Surrogate-model predictions

Formula & Symmetry & System & Method & Result \\
\hline
GaSb & - & Nb_Ga–V_Ga complex in the +2 charge state, zinc-blende & ML-estimated HSE06 & migration energy 1.96 eV \\
SiC & P63mc & manganese migration by the vacancy mechanism, 4H, on Si's site, paired with a vacancy of Si, charge -3 & estimated r2SCAN & long-range migration barrier 3.55 eV \\
MgO & Fm-3m & Al migration by the interstitial mechanism, rock-salt, charge -1 & ML-predicted r2SCAN & migration barrier 1.2 eV \\
TiC & - & Zr on the C site paired with a C vacancy, rock-salt & estimated r2SCAN & migration energy 4.65 eV \\